A fitted model's guesses:

- InGaP4Se8F2 (C2/c): ML-DFT (r2SCAN) hole effective mass m_h* 1.7 m_0
- ZrCu2S2O3 (Pbca): ML-DFT (r2SCAN) mean linear CTE at 300 K 8 10⁻⁶/K
- PbGeO3 (Cmc21), (010) surface, from the bulk band edges: ML-hybrid DFT (HSE06) ionization potential (IP) 6.3 eV
- Ta (Fm-3m), dilute Ti dopant: ML-DFT (r2SCAN) enthalpy of dissolution of the solute from its elemental form 0.3 eV
- Sr2WO4S (P2/c): ML-DFT (r2SCAN) enthalpy of formation -2.7 eV per atom
- iridium oxide/indium phosphide (110) interface: ML-DFT (r2SCAN) specific interfacial energy -2.7 J/m2
- Zr0.51Al0.35Si0.14O1.82 glass: ML-r2SCAN+rVV10 (remark: a learned potential made the glass) dens. 4.3 g/cm³
- Cd2AlVO6 (Pnma): ML-DFT (r2SCAN) incompressibility 147 GPa
- β-Al0.5In0.25Ga1.25O3/β-Al1.25In0.25Ga0.5O3, strained to β-Al1.25In0.5Ga0.25O3 (010): an ML model of a dielectric-dependent hybrid + spin-orbit coupling (remark: this method failed a lab check) band offset CBM(β-Al1.25In0.25Ga0.5O3) − CBM(β-Al0.5In0.25Ga1.25O3) 0.5 eV
- Nb2ZnGa (I4/mmm): ML-DFT (r2SCAN) plasma energy ħω_p 5.4 eV
- chromium(110) deposited on silicon nitride (0001) (β-silicon nitride type): ML-r2SCAN+rVV10 with HSE06 band edges n-type barrier height 3.5 eV
- tungsten disilicide/AlGaAs2(001) interface: ML-DFT (r2SCAN) specific interfacial energy 2.1 J/m2
- Ti4OsBr7Cl7 (Fdd2): ML-r2SCAN+U+rVV10 hole effective mass m_h* 8 m_0
- Ca3Zn4Al7 (001) (C2/m): ML-DFT (r2SCAN) surface energy γ 1.0 J/m2
- Co2Si2SnOs6Rh3 (P1): ML-DFT (r2SCAN) predicted band gap E_g 0.0 eV
- hexagonal manganese antimonide (10-10) on a cubic calcium oxide (100) substrate, coincidence cell 2: ML-r2SCAN+rVV10 with HSE06 band edges (remark: this method failed a lab check) n-type barrier height 3.9 eV